ML estimates (not first-principles results)

When Y5V4InRu2Rh6 (P-31m) is calculated with ML-r2SCAN, the compression modulus is 142 GPa.

We ran ML-r2SCAN on Ca₃Ag₃Al₈ (Immm) and found that its compression modulus is 68 GPa.

We ran ML-r²SCAN+rVV10 on As₂SeO₅ (C2/c) and found that its compression modulus is 26.8 GPa.

We ran ML-r²SCAN+rVV10 on K₂NpBr₆ (P3̄1m) and found that its compression modulus is 13.6 GPa.

We ran ML-r2SCAN on NbAl₇FeMo₂ (P4₂/mmc) and found that its compression modulus is 149 GPa.

We ran ML-r²SCAN+U on NaFe₁₅Cu₈O₂₄ (C2) and found that its compression modulus is 155 GPa.

We ran ML-r2SCAN on Zn₁₅PdO₁₆ (Cm) and found that its compression modulus is 144 GPa.

We ran ML-r²SCAN+rVV10 on K5RbIn2Bi2As2 (Cm) and found that its compression modulus is 16.9 GPa.